Task: estimate the ML-DFT-r2SCAN result for the zinc gallium phosphide ZnGa2P2 (P4/mbm, no. 127).
Answer: real part of the dielectric function at 633 nm 15.1

Q: What does ML-DFT-r2SCAN give for the (001) surface of ZnZrN2 (I41/amd)?
A: The energy of occupied surface states above the valence band maximum is 0.257 eV.

Q: What does ML-DFT-r2SCAN give for BaBiIrGa3 (Cmcm)?
A: The imaginary part of the dielectric constant due to interband transitions at 5 eV is 7.96.

Q: What does ML-DFT-r2SCAN give for the W-Fe-Rh-Au compound WFeRhAu (I-4m2, no. 119)?
A: The spectral reflectance R(λ) at 550 nm is 56.4 %.

Q: What does ML-r²SCAN+rVV10 give for Ti7P2S2 (Imm2)?
A: The V/N is 14.9 Å³/atom.

Q: What does ML-DFT-r2SCAN give for C4Fe (I4/m, no. 87)?
A: The first-moment Debye temperature is 1257 K.

Q: What does ML-DFT-r2SCAN give for Ca2TiNi3B8Ru5W3 (P63mc, no. 186)?
A: The real part of the dielectric function at 633 nm is 3.5.

Task: estimate the ML-DFT-HSE06 result for DyAlO3 (P63cm) (remark: 4f levels left out).
Answer: estimated minimum direct band gap 5.78 eV

Q: What does ML-DFT-HSE06 give for SrSO4(110) surface (I41/amd, no. 141) (from the bulk band edges)?
A: The conduction band minimum below the vacuum level is 0.81 eV.

Task: estimate the ML-DFT-r2SCAN result for Th2FeC2 (I4/mmm).
Answer: magnon bandwidth 219 meV

Task: estimate the ML-DFT-r2SCAN result for SmEuHTe3 (Pnma, no. 62).
Answer: energy offset of the next same-spin conduction band 0.05 eV

Task: estimate the ML-r²SCAN+U+rVV10 shifted to the HSE06 gap result for the rubidium beryllium bromide Rb4BeBr6 (R-3c, no. 167).
Answer: optical anisotropy Δn in the long-wavelength limit 0.0042

Task: estimate the ML-DFT-r2SCAN result for the La-Co-Mn-Ga compound LaCoMn4Ga (P4/mmm, no. 123).
Answer: C33 122 GPa

Q: What does ML-DFT-r2SCAN give for TiGaAl (Pnma)?
A: The E_form (SOC) is -0.42 eV per atom.

Q: What does ML-DFT-r2SCAN give for CsLi2PbF5 (P4/mmm)?
A: The ΔE(VB1–VB2) is 1.269 eV.

Q: What does ML-DFT-r2SCAN give for La5NbAl4Ga5 (C2/c)?
A: The imaginary part of the dielectric constant due to interband transitions at 2 eV is 23.7.